Surrogate-model predictions

formula; theory; remark; ideal work of separation [J m⁻²]
Fd-3m Fe3O4(100) on I-42m Cu2CdGeSe4(001); surrogate r²SCAN+rVV10; this method failed a lab check: work of separation; 0.81
CuS2(110) on tetragonal BaTiO3(210); surrogate r²SCAN+rVV10; this method failed a lab check: work of separation; 0.83